Approximate values from a learned model for materials that may not exist

| formula | space group | case | theory | remark | result |
|---|---|---|---|---|---|
| a-SiO2/(Nb,W)O_x/a-HfO2 (Nb:W = 75:25 in the interlayer) | - | - | ML-r2SCAN meta-GGA | a learned potential made the glass; this method failed a lab check; the HfO2 is largely crystalline | threshold voltage shift ΔV_th -0.23 V |
| Nb3Sb on top of Ge(111) | - | - | ML-r2SCAN meta-GGA | - | interface energy E_int 0.7 J m⁻² |
| hexagonal Ca3 Lu2 Ni6 U4 | P63 | - | ML-DFT (PBEsol) | - | enthalpy of formation -0.1 eV atom⁻¹ |
| hexagonal Li1 S7 Si1 Y3 | P63 | - | ML-r2SCAN meta-GGA | - | electron effective mass 0.9 m0 |
| orthorhombic Cu2 K1 Nb1 Se4 | Ama2 | Br(Se) | ML-HSE06 hybrid DFT | further charges may be stable | acceptor level (-1/0) above E_v 2.1 eV |
| GaIrO4 | I41md | - | ML-r2SCAN+U | - | enthalpy of formation -1.4 eV atom⁻¹ |
| tetragonal La2 Mg1 Sn9(201) | P4/mmm | - | ML-DFT (PBEsol) | - | work function Φ 3.8 eV |
| cubic Bi3 Ca4(100) | I-43d | - | ML-DFT (PBEsol) | - | work function Φ 3.2 eV |
| triclinic yttrium tungstate (Y2W3O12) | P-1 | - | ML-HSE06 hybrid DFT | - | estimated energy gap 5.2 eV |
| ZnAl2S4(110) covered by PrB6(111) | - | - | ML-r2SCAN+rVV10 | this method failed a lab check | work of separation (WoS) 0.6 J m⁻² |
| Al3Sc(111) on SnO2(100) (rutile structure) | - | - | ML-r2SCAN+rVV10 | this method failed a lab check | interfacial cleavage energy 2.9 J m⁻² |
| CsCd2AlTe4 | P3121 | - | ML-HSE06 hybrid DFT | - | high-frequency dielectric constant 6.1 |
| orthorhombic N1 O1 V1(010) | Pca21 | - | ML-r2SCAN+rVV10 | - | surface energy γ 0.8 J m⁻² |
| Y2MnO2Se2 | P1 | (001) surface, from the bulk band edges | ML-HSE06 hybrid DFT | - | E_vac − E_VBM 6.3 eV |
| tetragonal Cs2 La2 O10 Ti3(001) | I4/mmm | - | ML-r2SCAN+U+rVV10 | - | E_vac − E_VBM 3.1 eV |
| monoclinic La1 Rb3 Sc2 Te6 | C2/m | interchange of one Sc atom and one Te atom, charge: 0 | ML-r2SCAN+rVV10 | - | energy cost of swapping two nearby atoms 6.4 eV |
| Cu(100)/ML WS2 | - | - | ML-r2SCAN+rVV10 with HSE06 band edges | this method failed a lab check | E_c − E_F at the interface 0.6 eV |
| interface of In0.1875Al0.75Ga0.0625As with AlGaAs (Al fraction 0.125), pseudomorphic on GaAs(110) | - | - | ML-HSE06+SOC | this method failed a lab check | valence band offset ΔE_v (positive if lower in Al0.125Ga0.875As) -0.3 eV |
| LaSnSi2 | Cmcm | (001) surface | ML-r2SCAN meta-GGA | - | surface energy γ 0.7 J m⁻² |
| Si0.75Ge0.25/Si0.65625Ge0.34375 on GaP0.25Sb0.75(001) | - | - | ML-HSE06+SOC | this method failed a lab check | conduction band offset ΔE_c (positive if lower in Si0.75Ge0.25) 0.1 eV |
| monolayer MoSSe (S side down) on Au(110) | - | - | ML-r2SCAN+rVV10 with HSE06 band edges | this method failed a lab check | E_c − E_F at the interface 0.4 eV |
| Fr3NaBi2O5 | Pnna | (100) surface | ML-r2SCAN meta-GGA | - | E_vac − E_VBM 3.9 eV |
| hexagonal B10 Hf4 K1 O2 Sc2 | P-6m2 | V(O)⁰, oxygen chemical potential at its upper limit | ML-r2SCAN meta-GGA | - | E_f 6.2 eV |
| hexagonal Hf3 Ni4 Si2 | P-62m | - | ML-HSE06 hybrid DFT | - | estimated energy gap 0.0 eV |
| rhombohedral Ga1 In1 N5 Sc3 | R-3m | - | ML-r2SCAN meta-GGA | - | bulk modulus K 199 GPa |
| TaPt3 on Si(001), with segregated Ge | - | - | ML-r2SCAN meta-GGA | - | interface energy E_int 0.4 J m⁻² |
| orthorhombic Sn1 Sr2 Zn3 | Fmmm | - | ML-r2SCAN meta-GGA | - | plasma energy 3.0 eV |
| cubic Al1 O6 Sr2 W1(211) | Fm-3m | - | ML-r2SCAN+rVV10 | - | surface energy γ 1.7 J m⁻² |
| amorphous Si0.36B0.35P0.29O1.97 | - | - | ML-r2SCAN+rVV10 | a learned potential made the glass | density (d) 2.2 g/cm^3 |
| triclinic C10H10F6CoO2 | P-1 | - | ML-r2SCAN+rVV10 | - | electron effective mass 13 m0 |
| Cs2(UO2)2(SO4)3 | P-421m | - | ML-r2SCAN meta-GGA | - | valence-band hole effective mass 24 m0 |
| monoclinic Cu6 S8 Se4 Sn3 Zn3 | Cm | Ti(Cu) | an ML model of the study of a defect (r2SCAN, against HSE06's band edges) | further charges may be stable | defect formation energy at mid-gap under the most favorable growth conditions 2.2 eV |